Surrogate-model predictions

A pair made of carbon substituting for fluorine and magnesium substituting for calcium (CF–MgCa) in cubic CaF2 was studied in surrogate HSE06 (remark: shallow levels aren't counted), where its double acceptor level (2-/-) below Ec equals 2.81 eV.
Within ML-estimated HSE06, a pair made of tantalum substituting for gallium and the nitrogen self-interstitial (Ta_{Ga}–N_{i}) in GaN (remark: shallow levels aren't counted) is found to have an acceptor level (-/0) below Ec of 0.05 eV.
A pair made of magnesium substituting for silicon and interstitial beryllium (Mg_{Si}–Be_{i}) in α-quartz SiO2 in #154 was studied in ML-predicted HSE06 (remark: shallow levels aren't counted), where its double donor level (+/2+) below Ec equals 7.37 eV.
Within surrogate HSE06, a pair made of beryllium substituting for lanthanum and gallium substituting for lanthanum (BeLa–GaLa) in rhombohedral AlLaO3 in #167 (remark: shallow levels aren't counted) is found to have an acceptor level (-/0) below Ec of 4.57 eV.
Within ML-predicted HSE06, Ba on In's site next to Se on P's site in zinc-blende InP in F-43m (remark: shallow levels aren't counted) is found to have a donor level (0/+) below Ec of 1.34 eV.
A pair made of phosphorus substituting for oxygen and yttrium substituting for zirconium (PO–YZr) in m-ZrO2 was studied in ML-HSE06 (remark: shallow levels aren't counted), where its donor level (0/+) below Ec equals 2.44 eV.
A pair made of sodium substituting for gallium and interstitial hydrogen (Na_{Ga}–H_{i}) in ZnGaInO4 in #10 (long-range-ordered alloy) was studied in surrogate HSE06 (remark: shallow levels aren't counted), where its donor level (0/+) below Ec equals 2.56 eV.
K on Sn's site next to Li on Sn's site in alpha-SnO in P4/nmm was studied in ML-estimated HSE06 (remark: shallow levels aren't counted), where its acceptor level (-/0) below Ec equals 0.44 eV.
A pair made of carbon substituting for gallium and selenium substituting for arsenic (CGa–SeAs) in GaAs was studied in ML-estimated HSE06 (remark: shallow levels aren't counted), where its transition level (0/2+) below Ec equals 0.78 eV.
A pair made of boron substituting for silicon and zirconium substituting for silicon (BSi–ZrSi) in beta-Si3N4 in #176 was studied in ML-HSE06 (remark: shallow levels aren't counted), where its triple acceptor level (3-/2-) below Ec equals 0.19 eV.
Within ML-HSE06, Pt on Si's site next to interstitial Li in zinc-blende SiGe in F-43m (an ordered alloy) (remark: shallow levels aren't counted) is found to have a donor level (0/+) below Ec of 0.82 eV.
Within ML-estimated HSE06, Ca on Be's site next to Si on Be's site in wurtzite BeO in P63mc (remark: shallow levels aren't counted) is found to have a transition level (4-/2-) below Ec of 0.43 eV.